O₇Sc₂Sn₂ (Fd3̄m) (ML-estimated forbidden gap: 4.60 eV)
Ag₃BrTe (ML-estimated forbidden gap: 0.61 eV)
CdLaOP (P4/nmm) (ML-estimated forbidden gap: 2.52 eV)
BaCsPS₄ (ML-estimated forbidden gap: 3.96 eV)